None of the values below was calculated or measured; each is a machine-learned estimate of what the named method would yield. Some random noise has been added.

Next is the Co(0001)/HfO2(001) (tetragonal zirconia structure) stack with N impurities at 9.4e14 cm⁻² between the layers (remark: not checked against measurements), where ML-estimated r2SCAN puts the relaxed work of separation (cost per unit area of detaching the film, with the impurity on the more favourable face) at 0.5 J/m2.
For the relaxed separation work for the interface between Ag(111) and TiO2(110) (rutile structure) containing 7.0 S atoms per square nanometre (remark: this method failed a lab check: a work of adhesion's change between two substrates), the ML-estimated r2SCAN+rVV10 value is 0.3 J/m².
For the Au(111)/C40-type TaSi2(11-21) stack with B at a dose of 1.3e15 cm^-2 between the layers (remark: not checked against measurements), the interfacial work of separation expected from ML-estimated r2SCAN is about 1.2 J/m².
In the ML-estimated r2SCAN+rVV10 description of the W(110)/rock salt-type HfN(110) interface after the addition of S at 0.92 monolayer coverage (remark: this method has passed no lab check, and failed one on pairs that react), the relaxed film-substrate work of separation is about 2.6 J/m2.
Estimated relaxed film-substrate work of separation for a layer of Ag(111) on a substrate of α-MoB-type MoB(112) with S at a dose of 1.2e15 cm^-2 sandwiched between them (remark: not checked against measurements) (ML-estimated r2SCAN): about 0.50 J/m².
We report the ML-estimated r2SCAN work of separation (relaxed separated slabs minus the joined interface, per unit area, with the impurity on its preferred side) for the interface between Bi(0001) and rock salt-type MgO(001) containing 5.7e14 N atoms per square centimetre (remark: not checked against measurements) as 0.1 J/m².
The work of separation after relaxation for a layer of NiAl(110) on a substrate of TaN(11-20) (ε-TaN structure) with a sheet density of 9.6e14 Cl atoms per cm² sandwiched between them (remark: not checked against measurements), according to ML-estimated r2SCAN, is about 0.11 J/m2.
Estimated work of separation for an interface holding a sheet density of 3.4e14 C atoms per cm² between Hf(0001) and Hf-ended aluminium diboride-type HfB2(0001) (remark: not checked against measurements) (ML-estimated r2SCAN): 4.7 J/m².
With the ML-estimated r2SCAN+rVV10 functional, the separation energy per unit area (after relaxation, impurity kept on the side that minimizes the energy) for Nb(110) on polar orthorhombic hafnia-type HfO2(210) with 3.5 Cr atoms per square nanometre trapped beneath the film (remark: this method failed a lab check: a work of adhesion's change between two substrates) works out to 1.9 J/m2.
Estimated interfacial work of separation for Pt3Sn(111) deposited over 4.2 N atoms per square nanometre on AlF3(01-12) (rhombohedral trifluoride structure) (remark: not checked against measurements) (ML-estimated r2SCAN): about 0.2 J/m2.
The entry for Bi(0001) on HfSi2(111) (C49 structure) with H at a coverage of 1.57 ML between them (remark: not checked against measurements) records the ML-estimated r2SCAN interfacial work of separation as 0.2 J/m2.
Note that the ML-estimated r2SCAN+rVV10 relaxed work of separation (impurity left on the energetically preferred surface) for Bi(0001) deposited over Cl at a coverage of 2.57 ML on ZrO2(101) (tetragonal zirconia structure) (remark: this method failed a lab check: a work of adhesion's change between two substrates) is 0.1 J/m².
